Surrogate-model predictions

Sr(001) on Ta-ended Ta2N(0001) (ε-Fe2N structure) by ML-r²SCAN+rVV10 (remark: this method has passed no lab check, and failed one on pairs that react) -> work of separation 1.85 J/m²
P4/mmm NbIr(110) on I4/mmm MoSi2(101) by ML-r²SCAN+rVV10 -> work of separation 4.84 J/m²
P-6m2 ZrTe(10-11) on Fd-3m Ca2Nb2O7(110) by ML-r²SCAN+rVV10 (remark: this method failed a lab check: work of separation) -> work of separation 1.28 J/m²
Pa-3 PdAs2(111) on P63/mcm Y5Si3(0001) by ML-r²SCAN+rVV10 -> work of separation 3.38 J/m²
cubic RuAl (100) grown on SiO2 (101) (I-42d) by ML-r²SCAN+rVV10 (remark: this method failed a lab check: work of separation) -> work of separation 2.53 J/m²
Pbam Y4C5(010) on P63/mmc TlInS2(0001) by ML-r²SCAN+rVV10 (remark: this method failed a lab check: work of separation) -> work of separation 1.54 J/m²
P42/mnm Ti2N(110) on Fm-3m PmPo(100) by ML-r²SCAN+rVV10 -> work of separation 2.15 J/m²
La(111) on ZrO2(001) (tetragonal zirconia structure) by ML-r²SCAN+rVV10 (remark: this method failed a lab check: a work of adhesion's change between two substrates) -> work of separation 1.8 J/m²
body-centered tetragonal In (001) grown on hexagonal Hf5Si3 (0001) by ML-r²SCAN+rVV10 -> work of separation 2.55 J/m²
fcc Co (111) grown on cubic LaZn (100) by ML-r²SCAN+rVV10 -> work of separation 3.15 J/m²
orthorhombic Pd7Se4 (010) grown on rosiaite-type PbSb2O6 (10-11) by ML-r²SCAN+rVV10 (remark: this method failed a lab check: work of separation) -> work of separation 1.06 J/m²
tetragonal Y2BiO2 (101) grown on monoclinic Hf2Te (001) by ML-r²SCAN+rVV10 -> work of separation 1 J/m²
bcc Ta (110) grown on monoclinic HfO2 (10-1) by ML-r²SCAN+rVV10 (remark: this method failed a lab check: work of separation) -> work of separation 2.15 J/m²
Cmcm TiSi2(021) on Pnma GdGaO3(100) by ML-r²SCAN+rVV10 (remark: this method failed a lab check: work of separation) -> work of separation 1.45 J/m²
orthorhombic Ta5B6 (010) grown on cubic CdTe (110) by ML-r²SCAN+rVV10 (remark: this method failed a lab check: work of separation) -> work of separation 1.08 J/m²
tetragonal AgInSe2 (101) grown on tetragonal Ba2ZrO4 (110) by ML-r²SCAN+rVV10 -> work of separation 1.11 J/m²
P-3m1 La2O2S(01-11) on P-3m1 BaMg2Sb2(10-11) by ML-r²SCAN+rVV10 -> work of separation 0.68 J/m²
R-3 NiTiO3(0001) on R-3m Bi2Te3(0001) by ML-r²SCAN+rVV10 -> work of separation 0.55 J/m²
tetragonal MnAl (001) grown on cubic Cu3NbSe4 (100) by ML-r²SCAN+rVV10 (remark: this method failed a lab check: work of separation) -> work of separation 1.51 J/m²
film of Bi (0001) on VC (110) by ML-r²SCAN+rVV10 (remark: this method has passed no lab check, and failed one on pairs that react) -> work of separation 1.4 J/m²
β-Mo2N (001) grown on rhombohedral KLaS2 (10-11) by ML-r²SCAN+rVV10 (remark: this method failed a lab check: work of separation) -> work of separation 1.08 J/m²
Im-3m Mo(110) on P4/mcc NbTe4(100) by ML-r²SCAN+rVV10 -> work of separation 2.07 J/m²
orthorhombic KNbO3 (100) grown on stannite Cu2CdSnTe4 (001) by ML-r²SCAN+rVV10 -> work of separation 0.34 J/m²
bcc Mo (110) grown on hexagonal YB2 (10-11) by ML-r²SCAN+rVV10 -> work of separation 3.53 J/m²